Estimates, from a fitted model

# ML-estimated heat of formation [eV per atom]
K<sub>2</sub>PbBr<sub>6</sub>: -1.3
Ge<sub>3</sub>P<sub>4</sub>: -0.09
B2Rh: -0.26
gallium orthovanadate: -2.3
HOPr: -2.4
ReAg<sub>2</sub>Br<sub>6</sub> (No. 225): -0.50
CdP: -0.17
Li<sub>9</sub>Sn<sub>7</sub>Ge<sub>14</sub>: -0.18
BiO<sub>0.13</sub>Te<sub>0.87</sub>Br: -0.51
V<sub>3</sub>PbC: -0.30
Tb<sub>2</sub>Zr<sub>2</sub>S<sub>7</sub>: -2.1
Y<sub>2</sub>NiMnS<sub>6</sub>: -1.5
GdTl<sub>9</sub>Pb<sub>3</sub>Cl<sub>18</sub>: -1.3
Hf3Ag6PbCl20: -1.4
Cd<sub>2</sub>C<sub>3</sub>: 0.50
CaH4SeO6: -1.5
CrFe<sub>7</sub>: 0.02
La<sub>2</sub>MnMoO<sub>6</sub>: -2.9
Ag5Te3: -0.12
O6PTi2: -3.0
Li<sub>0.03</sub>B<sub>0.09</sub>CoO<sub>2</sub>: -1.2
SrBr<sub>2</sub>(H<sub>2</sub>S)<sub>2</sub>: -1.0
BiSe<sub>0.64</sub>IO<sub>0.36</sub>: -0.57
Nb<sub>2</sub>Te<sub>5</sub> (No. 15): -0.45
Sr<sub>4</sub>YB<sub>3</sub>O<sub>10</sub> (No. 8): -3.3
Ge<sub>3</sub>Mn<sub>4</sub>Sr<sub>2</sub>: -0.40
Mn<sub>0.8</sub>Zn<sub>0.2</sub>As<sub>0.91</sub>: -0.31
KCr<sub>2</sub>H<sub>2</sub>N<sub>3</sub>: -0.48
NaRhS<sub>2</sub>: -0.9
Sr<sub>6</sub>Al<sub>4</sub>Be<sub>3</sub>P<sub>10</sub>: -1.0
Rb2O5 (P212121): -0.8
Cs<sub>3</sub>NdO<sub>3</sub>: -2.2